formula & space group & system & functional & E$_{vac}$ − E$_{VBM}$ [eV] \\
\hline
CsNbSe$_{3}$(011) slab & P2$_{1}$2$_{1}$2$_{1}$, #19 & - & ML-r2SCAN+rVV10 & 4.90 \\
NbSbO$_{5}$(11-2) slab & C2/c, #15 & - & ML-r2SCAN+rVV10 & 7.48 \\
Nb$_{3}$VSb$_{4}$O$_{20}$(012) slab & P2$_{1}$2$_{1}$2$_{1}$, #19 & - & ML-r2SCAN & 7.31 \\
Ta2VAg9Se12 & P4/nmm & (201) surface & ML-r2SCAN+rVV10 & 4.95 \\